Compound & Space group & Method & Result \\
\hline
ZrCu2 & Cmcm, orthorhombic & ML-r2SCAN & plasma frequency 3.42 eV \\
Co6LuGe2 & P-62m, hexagonal & ML-r2SCAN & plasma frequency 3.12 eV \\
Ca3YMg4 & P4/mmm, tetragonal & ML-r2SCAN & plasma frequency 4.19 eV \\
Sr2TiRh4As3 & P-4m2, tetragonal & ML-r2SCAN & plasma frequency 2.32 eV \\
Y2V3Ge4 & P21/c & ML-r2SCAN & plasma energy in r2SCAN 1.62 eV \\
ScRu5 & C2/m, monoclinic & ML-r2SCAN & plasma frequency 4.86 eV \\
LiRhAl2 & Fm-3m, cubic & ML-r2SCAN & plasma frequency 7.47 eV \\
Th5Np5Ni2N8 & Cmcm, orthorhombic & ML-r2SCAN & plasma frequency 1.91 eV \\
FeCo5 & C2/m, monoclinic & ML-r2SCAN & plasma frequency 7.35 eV \\
Ba3Sc3Ga4 & Amm2 & ML-r2SCAN & plasma frequency 1.72 eV \\
NdGa3As4Pt4 & P63/mmc, hexagonal & ML-r2SCAN & plasma frequency 3.77 eV \\
LaRhZnGe2 & I-4m2, tetragonal & ML-r2SCAN & plasma frequency 4.06 eV \\